Surrogate-model predictions

* rutile SnO2, complex of Se substituting for O and a H interstitial: ML-predicted HSE06 stabilization energy of the pair in Se_O(+4) + H_i(+1) → Se_O–H_i(+5) -1.01 eV
* BN [F-43m], C occupying one B site directly beside Ge at a site normally held by B: ML-estimated HSE06 binding energy associated with C_B(+1) + Ge_B(+1) → C_B–Ge_B(+2) -0.67 eV
* SiC [F-43m], mobile interstitial Co carrying total charge 0, 3C: ML-predicted r2SCAN kinetic barrier to long-range diffusion 1.84 eV
* α-Al2O3 [R-3c], Nb in place of one Al atom paired with a Zn_Al substitution: ML-estimated HSE06 (remark: shallow levels aren't counted) energy of the +2/+1 transition below the conduction band bottom 8 eV
* diamond (C), nearest-neighbor pair of an extra, interstitial F atom and O substituting for C: ML-predicted HSE06 fixed-charge binding energy (q = +1) 5.27 eV
* cuprite Cu2O, F on O's site next to Fe on Cu's site: estimated HSE06 (remark: shallow levels aren't counted) transition level above valence band (+2/+1) 0.1 eV
* zinc-blende InP, single Ga atom replacing P adjacent to Ga occupying one P site: surrogate HSE06 (remark: shallow levels aren't counted) ε(+2/0) measured down from the conduction band edge 0.73 eV
* alpha-quartz SiO2, yttrium in place of one silicon atom beside a S_O substitution: estimated HSE06 fixed-charge binding energy for S_O(+1) + Y_Si(+1) → S_O–Y_Si(+2) 3.55 eV
* wurtzite GaN, nearest-neighbour pair of substitutional Be on the Ga site and the Mn_i defect: ML-HSE06 (remark: shallow levels aren't counted) transition level above valence band (+2/+1) 1.4 eV
* ZrO2 [P42/nmc], C interstitial in charge state +4, tetragonal: surrogate r2SCAN long-range migration barrier 1.47 eV
* wurtzite AlN, Te substituting for N directly beside Nb at a site normally held by Al: estimated HSE06 binding energy of the +3 complex -0.69 eV
* ZB GaAs, gallium atom occupying an arsenic site next to interstitial manganese: surrogate HSE06 binding energy for E_F pinned at the valence band's top 0.89 eV
* SiGe, ordered as zinc blende (the real alloy is random), B-on-Si substitution immediately neighbouring an interstitial Fe atom: ML-estimated HSE06 defect-pair binding energy for B_Si(-1) + Fe_i(+1) + h⁺ → B_Si–Fe_i(+1) 0.54 eV
* AlAs, interstitial Ge carrying total charge +2, zinc-blende: estimated HSE06 long-range migration barrier 1.4 eV
* TiSi2, F on the Ti site paired with a Ti vacancy, C54: surrogate r2SCAN activation energy for migration 3.81 eV
* polar orthorhombic HfO2, substitutional Si on the Hf site next to a single Re atom replacing Hf: surrogate HSE06 (remark: shallow levels aren't counted) ε(+4/+3) above the valence band maximum 0.27 eV
* beta-Ga2O3, 1NN complex of the O interstitial with a single Be atom replacing Ga: ML-HSE06 binding energy (positive if they attract) (Be_Ga(-1) + O_i(0) → Be_Ga–O_i(-1)) 0.56 eV
* anatase (TiO2), nearest-neighbor pair of a Fe_i interstitial and a Nb_Ti substitution: surrogate HSE06 binding energy (positive if they attract) (Nb_Ti(+1) + Fe_i(+1) → Nb_Ti–Fe_i(+2)) -0.16 eV
* hexagonal GeO2, extra Li atom between lattice sites and the Co_i defect on neighbouring sites: surrogate HSE06 (remark: shallow levels aren't counted) +2/0 ionization level above the VBM 3.88 eV
* InGaAs2, +1 state of interstitial W atoms, ordered zinc-blende: estimated r2SCAN migration energy 0.81 eV
* zinc-blende CdTe, complex of the Cd monovacancy and Si occupying one Cd site at nearest-neighbour separation: ML-predicted HSE06 binding energy (positive if they attract) (Si_Cd(+2) + v_Cd(-2) → Si_Cd–v_Cd(0)) 1.19 eV
* orthorhombic Si2N2O, Te_O-N_i complex: ML-HSE06 (remark: shallow levels aren't counted) transition level below conduction band (0/-1) 3.78 eV
* HfZrO4 [Pc], Fe_Hf-H_i complex, an ordered alloy: surrogate HSE06 (remark: shallow levels aren't counted) 0/-1 thermodynamic level below the CBM 2.67 eV
* wurtzite ZnO, one Se atom in place of a host O atom and Li occupying one Zn site side by side: surrogate HSE06 (remark: shallow levels aren't counted) energy of the 0/-1 transition below the conduction band bottom 1.29 eV
* crystalline InGaZnO4, with Ga and Zn ordered in rows, Sr_i [+2]: ML-estimated r2SCAN migration enthalpy 1.36 eV
* ZnSe, Ga(i) [-1], zinc-blende: surrogate HSE06 diffusion barrier 0.98 eV
* germanium, Nb_Ge-V_Ge pair in the +1 charge state: estimated r2SCAN migration barrier 1.53 eV
* bixbyite In2O3, substitutional F on the O sublattice next to an O atom at an interstitial site: surrogate HSE06 binding energy in the neutral charge state 0.34 eV
* GaP [F-43m], vanadium migration by the interstitial mechanism, zinc-blende, charge +2: estimated HSE06 migration barrier 1.52 eV
* beta-Si3N4 [P63/m], complex of S substituting for N and substitutional C on the N site at nearest-neighbour separation: ML-predicted HSE06 (remark: shallow levels aren't counted) transition level above valence band (+1/0) 1.36 eV
* hexagonal La2O3, nearest-neighbor pair of a Ni_i interstitial and a tin atom occupying a lanthanum site: ML-HSE06 E_B (neutral) 0.81 eV
* rhombohedral LaAlO3, Y substituting for La next to a Be interstitial: estimated HSE06 (remark: shallow levels aren't counted) energy of the +2/0 transition above the valence band top 4.71 eV